Surrogate-model predictions

## Td-TaIrTe4(001)/orthorhombic FeAl6(111) stack
ML-predicted r2SCAN+rVV10 results
interface separation energy: 0.61 J m-2

## orthorhombic Ti3B4(001)/orthorhombic CoB(110) stack
ML-predicted r2SCAN+rVV10 results
interface separation energy: 4.7 J m-2

## P41212 Ti5Si4(001) on Fm-3m K2PtCl6(100)
ML-predicted r2SCAN+rVV10 results
remark: this method failed a lab check: work of separation
interface separation energy: 1.83 J m-2

## P-6m2 WC(10-10) on C2/m NbSb2(20-1)
ML-predicted r2SCAN+rVV10 results
interface separation energy: 2.01 J m-2

## Pnma TiSi(210) on I4/mmm OsAl2(001)
ML-predicted r2SCAN+rVV10 results
remark: this method failed a lab check: work of separation
interface separation energy: 2.38 J m-2

## delafossite PtCoO2(0001)/cubic YbHg(110) stack
ML-predicted r2SCAN+rVV10 results
interface separation energy: 4.36 J m-2

## Pm-3m VRh3(110) on Pm-3m TiRe(110)
ML-predicted r2SCAN+rVV10 results
interface separation energy: 5.06 J m-2

## Fm-3m Ag(110) on Fm-3m ZrN(100)
ML-predicted r2SCAN+rVV10 results
interface separation energy: 1.6 J m-2